A machine-learned model estimated all of the following values to approximate the stated functional; they are not calculations or measurements. Some random noise has been added.

For H at an interstitial site at an interface site in the RhSi/Si(001) stack (remark: an idealized interface), the best-site segregation energy (interface minus semiconductor interior) expected from surrogate r2SCAN is -1.1 eV.
Going by surrogate r2SCAN, the best-site segregation energy for an interstitial Cr atom at the interface of Ni3Sn4 (relaxed from COD 2106093) on Si(001) (remark: an idealized interface) should be -2.0 eV.
The surrogate r2SCAN value of the interfacial segregation energy (energy at the preferred interface site, taking the semiconductor interior as zero) for one Zr atom in an interstitial position at the buried interface of Yb (fcc)-covered Si(110) (remark: an idealized interface) is about -2.12 eV.
Note on Cu substituting for Ti and a single Sr vacancy in adjacent positions in the SrTiO3 lattice: neutral binding energy (referenced to the two isolated neutral defects, positive if pairing is favoured) with surrogate HSE06 is -0.9 eV.
Density functional theory with surrogate r2SCAN puts the dopant segregation energy (best interface site relative to the semiconductor interior, negative if the interface is preferred) for ScNi2 on Ge(110) with one F atom in an interstitial position at the interface (remark: an idealized interface) at -1.7 eV.
The short answer is that the surrogate HSE06 pair binding energy for Ga2O3 with Ta at an interstitial site sitting right next to the Li_i defect (remark: all defects neutral) is 0.0 eV.
Note on the B interstitial sitting between the amorphous Al2O3 film and the Si3Ge(001) surface (remark: an idealized interface; a learned potential made the glass): interface segregation energy (lowest-energy interface site minus semiconductor bulk site) with surrogate r2SCAN is -2.3 eV.
We report the surrogate HSE06 defect-defect binding energy for the defect formed when a vacant lattice site captures a single W interstitial in Si (remark: all defects neutral) as 2.56 eV.
For a system consisting of a single Sc interstitial next to the Na interstitial in SiGe, ordered as zinc blende (the real alloy is random), the surrogate HSE06 pair binding strength (energy by which the neutral pair lies below its separate neutral constituents) is 0.79 eV.
